These calculated values have been blurred a little, so none is exact

Q: What does approximate r2SCAN give for Fe diffusing interstitially in 3C-SiC (+2 charge state) (remark: At the highest saddle the closed shell isn't the lowest electronic state; If the spin changes on the way, to 4 unpaired electrons, the barrier in r2SCAN could be as low as 2.76 eV; If the spin changes on the way, to 4 unpaired electrons, the barrier in HSE06 could be as low as 2.55 eV; If the spin changes on the way, to 2 unpaired electrons, the barrier in r2SCAN in the smaller cell could be as low as 2.86 eV)?
A: The migration barrier (in all three dimensions) is 3.02 eV.

Task: estimate the approximate r2SCAN result for K diffusing interstitially in bulk 2H-WSe2 (+1 charge state) (remark: r2SCAN's barrier changed by -0.31 eV from the smaller supercell to the larger, so it may not be converged in the cell's size).
Answer: migration barrier (within the (0 0 1) plane) 1.68 eV

Q: What does approximate HSE06 give for Cl diffusing interstitially in zinc blende AlAs (+1 charge state)?
A: The migration barrier (in all three dimensions) is 1.11 eV.

Q: What does approximate HSE06 give for As migration by the vacancy mechanism in GaP [F-43m] (zinc-blende, on P's site, paired with a vacancy of P, charge -1)?
A: The migration barrier (in all three dimensions) is 2.46 eV.

Q: What does approximate r2SCAN give for As diffusing interstitially in monoclinic HfO2 (+3 charge state)?
A: The migration barrier (along [1 0 1]) is 3.47 eV.

Q: What does approximate r2SCAN give for Mg migration by the interstitial mechanism in Al2O3 [C2/m] (θ-phase, charge +2)?
A: The migration barrier (along [0 1 0]) is 0.8 eV.